Q: What does ML-r²SCAN+U give for monoclinic Lu$_2$NiO$_4$ in No. 14?
A: The J$_s$ is 0.001 T.

Task: estimate the ML-r²SCAN+rVV10 result for C16H24MnN6O10Zn4 in P-1.
Answer: J$_s$ 0.097 T

Q: What does ML-r²SCAN+U give for CoGe2Sb4RuO16 in Cc?
A: The J$_s$ is 0.011 T.

Task: estimate the ML-r²SCAN+U result for orthorhombic LiLaVO$_4$ in No. 62.
Answer: J$_s$ 0.077 T